# Output of a DFT surrogate for possibly hypothetical materials (not calculations)

[ML-r2SCAN meta-GGA] Pd-Zn compound PdZn2 (Pnma): reflectance at 650 nm = 73 %
[ML-r2SCAN meta-GGA] Sn-Ru-Zn compound Sn2RuZn (Pmmn): reflectance at 650 nm = 51 %
[ML-r2SCAN meta-GGA] Ca3TiAl5Au3 (P4mm): reflectance at 650 nm = 58 %
[ML-r2SCAN meta-GGA] Ni-Pd-Zn compound Ni4Pd3Zn2 (P-3m1): reflectance at 650 nm = 66 %
[ML-r2SCAN meta-GGA] Nb-Ga-Co-In compound Nb4GaCoIn2 (P-6m2): reflectance at 650 nm = 54 %
[ML-r2SCAN meta-GGA] Ca-Mg-Al compound Ca3Mg2Al9 (Immm): reflectance at 650 nm = 61 %
[ML-r2SCAN meta-GGA] LaMg9Rh2 (I41/amd): reflectance at 650 nm = 65 %
[ML-r2SCAN meta-GGA] Au2 La1 Mg6 Nb2 Zr2 (C2/m): reflectance at 650 nm = 60 %
[ML-r2SCAN meta-GGA] Sr-In-Ir-Pd compound Sr3InIr2Pd6 (C2221): reflectance at 650 nm = 57 %
[ML-r2SCAN meta-GGA] Y8ZrCoSi2Rh3 (P-43m): reflectance at 650 nm = 50 %
[ML-r2SCAN meta-GGA] Pd-Au-Zn compound Pd2AuZn3 (P4/mmm): reflectance at 650 nm = 82 %
[ML-r2SCAN meta-GGA] Sc3Pt2PdSn3 (P-62m): reflectance at 650 nm = 55 %
[ML-r2SCAN meta-GGA] Ca2VPtO6 (Fm-3m): reflectance at 650 nm = 20 %
[ML-r2SCAN meta-GGA] Mg-Cu-Al compound Mg2Cu7Al12 (P-6): reflectance at 650 nm = 73 %
[ML-r2SCAN meta-GGA] Mg-Ag-Sn compound Mg8Ag2Sn (Immm): reflectance at 650 nm = 74 %
[ML-r2SCAN meta-GGA] Ca1 Ga2 Mg2 Ti4 Zn2 Zr5 (R-3m): reflectance at 650 nm = 57 %